Neural-network predictions for real and hypothetical materials (not simulated directly).

With ML-GGA-PBEsol, we obtain for NiDy2Sc(021) (Pnma) a workfunction of 3.21 eV.
Calculations on Cd3NiLi(101) (Pmm2) with ML-r²SCAN yield a workfunction of 3.65 eV.
Calculations on TaCaZr2Sb2 (Immm) with ML-r²SCAN yield an E_form of -0.69 eV per atom.
Calculations on a-(HfO2)0.439(TiO2)0.405(La2O3)0.156 with ML-r²SCAN (remark: a learned potential made the glass) yield a dielectric constant κ (static) of 23.0.
With ML-r²SCAN+rVV10, we obtain for Pd(001) on Ta-ended TaN(0001) (tungsten carbide structure) (remark: this method failed a lab check) a work of interfacial separation per unit area of 5.90 J m⁻².
Calculations on the Ba0.5Pb0.5Zr0.5Ti0.5O3/LaScO3 interface on YLuO3(001) with an ML model of a dielectric-dependent hybrid + SOC (remark: this method failed a lab check) yield a VBM of Ba0.5Pb0.5Zr0.5Ti0.5O3 relative to LaScO3 of 0.58 eV.
With ML-HSE, we obtain for Zr7RuBa8O24 (I4mm) an ion-clamped dielectric constant of 4.42.
Calculations on In0.3125Al0.6875As0.1875P0.8125/Al0.5625Ga0.4375P on GaAs(110) with ML-HSE06 + SOC (remark: this method failed a lab check) yield a CBM of Al0.5625Ga0.4375P relative to In0.3125Al0.6875As0.1875P0.8125 of -0.05 eV.
Calculations on ordered In0.5Ga0.5S (P63/mcm) with ML-r²SCAN yield an estimated bandgap of 1.39 eV.
Calculations on ordered LiIn1.75Al0.25GeSb (R3m) with ML-r²SCAN+rVV10 yield an estimated bandgap of 0.16 eV.
With ML-r²SCAN, we obtain for PdYSc2Sr (P4/mmm) an intraband plasma frequency of 2.31 eV.
With ML-r²SCAN, we obtain for Au2GaIn3HfO11 (P21/c) a conduction-band effective mass of 0.84 m₀.